ML estimates for possibly hypothetical materials.

Task: estimate the ML-r2SCAN+rVV10 result for bilayer SnF4 (remark: this method failed a lab check).
Answer: reversible work of separation per unit interface area 0.472 J m⁻²

Q: What does ML-r2SCAN+rVV10 give for bilayer Sb2SSe2 (remark: this method failed a lab check)?
A: The reversible work of separation per unit interface area is 0.300 J m⁻².